Crystal, Space group, System, Theory, Remark, Result
melt-quenched amorphous Y0.51Ti0.25Si0.24O1.745, -, -, ML-r2SCAN, a learned potential made the glass, formation energy per atom -3.4 eV atom⁻¹
Ge3S5, C2221, -, ML-r2SCAN+rVV10, -, electron effective mass m* 0.8 m_e
ordered Fr2Na0.5Li0.5RhF6, "Fm-3m, no. 225", -, ML-r2SCAN, -, bulk elastic modulus 38 GPa
Ba2RuGe2, "C2/m, no. 12", -, ML-r2SCAN, -, E_f -0.5 eV atom⁻¹
Pm-3m ScPt3(111) on P-3m1 BaZn2As2(10-11), -, -, ML-r2SCAN+rVV10, this method failed a lab check, work of separation 1.7 J/m2
Sr3Fe–amorphous SiO2 interface, -, -, ML-r2SCAN, a learned potential made the glass, unrelaxed W_sep 2.8 J/m2
ZnSnBi4O8, Fm-3m, -, ML-r2SCAN, -, estimated bandgap energy 0.1 eV
melt-quenched amorphous La0.97Ti0.03O1.515, -, -, ML-r2SCAN with HSE06's shift, a learned potential made the glass; this method failed a lab check, estimated Tauc band gap 4.8 eV
Cr2In4O9, "P63/mmc, no. 194", "migration of the Cr vacancy, ion charge: 3, path: the easiest", ML-r2SCAN on a learned potential's paths, -, diffusion energy barrier 3.3 eV
HHfO(AsO4), Pna21, (100) surface, ML-r2SCAN, -, ionisation energy 7.8 eV
NiAuSn8(501) surface, "C222, no. 21", -, ML-r2SCAN, -, vacuum work function 4.3 eV
GeOsSe, Pca21, -, ML-r2SCAN+rVV10, -, bulk elastic modulus 167 GPa
Ca2AlTiO6, P1, -, ML-r2SCAN, -, bulk elastic modulus 149 GPa
CaGdAlGeO6, Pc, -, ML-HSE06, -, static dielectric constant 18
film of CaCl2 (010) (Pnnm) on GaP (110) (F-43m), -, -, ML-r2SCAN+rVV10 with HSE06 band edges, -, valence band discontinuity ΔE_v (positive if higher in CaCl2) -3.0 eV
CuAl (001) (C2/m)/ZrO2 (001) (P42/nmc) stack, -, -, ML-r2SCAN+rVV10, this method failed a lab check, work of separation 1.4 J/m2
LiTa6FeOs4, "P63/mmc, no. 194", -, ML-r2SCAN, -, plasma energy 2.5 eV
AgRhW2O8, "P2/c, no. 13", "Rh-on-W antisite defect, at the defect's most favorable μ limit", ML-r2SCAN with HSE06 band edges, further charges may be stable, formation energy with the Fermi level at midgap 1.5 eV
largely disordered BaMo–amorphous HfSiO4 interface, -, -, ML-r2SCAN, a learned potential made the glass, unrelaxed W_sep 2.6 J/m2
CaPt4V, P6/mmm, (11-21) surface, ML-PBEsol, -, vacuum work function 4.6 eV
BaSc2Se4, "Fd-3m, no. 227", -, ML-r2SCAN+rVV10, -, bulk elastic modulus 57 GPa
film of KO (110) (Cmce) on LaBO3 (100) (Pnma), -, -, ML-r2SCAN+rVV10 with HSE06 band edges, -, valence band discontinuity ΔE_v (positive if higher in KO) 1.7 eV
Ce4NbC3In2(110) surface, "I4/mmm, no. 139", -, ML-r2SCAN, -, vacuum work function 2.9 eV
Rh3IrO, "Cmcm, no. 63", -, ML-r2SCAN, -, bulk elastic modulus 261 GPa
Cs2NaVS4, "P21/m, no. 11", -, ML-r2SCAN, -, electronic dielectric permittivity ε_el (r2SCAN meta-GGA) 3.8
melt-quenched amorphous Sn0.75Si0.25O2, -, -, ML-r2SCAN with HSE06's shift, a learned potential made the glass; this method failed a lab check, estimated Tauc band gap 2.8 eV
SrMgInN, "Cmcm, no. 63", "neutral N vacancy, at the N-rich extreme", ML-r2SCAN, -, defect formation energy 1.6 eV
SrHBr (001) (P4/nmm)/BeTe (110) (F-43m) stack, -, -, ML-r2SCAN+rVV10, this method failed a lab check, work of separation 0.2 J/m2
KMgInBr6, "P-31c, no. 163", -, ML-r2SCAN and r2SCAN+rVV10, -, static dielectric constant 5.8
La3Co3AgB2O11, C2/m, -, ML-r2SCAN+U, -, hole effective mass 5 m_e
NdLu2P5Pt2O21, "Fd-3m, no. 227", -, ML-r2SCAN, -, "Tr(κ_L)/3 of the isotopically pure material at 300 K (BTE, r2SCAN functional) 3 W/(m·K)"
Na2CeCl6, "P-3m1, no. 164", T = 300 K, ML-r2SCAN+rVV10, -, lattice thermal conductivity without isotope scattering 0.9 W/(m·K)